A fitted model's guesses for real and hypothetical materials:

At the ML-r2SCAN+rVV10 and r2SCAN level, orthorhombic MgZn3GaHO6 [Pca2_1] shows an integrated intensity of the strongest infrared absorption band of 1288 km/mol.
According to ML-r2SCAN+U and HSE06, orthorhombic cadmium metasilicate [Pbcn] has an integrated intensity of the strongest infrared absorption band of 655 km/mol.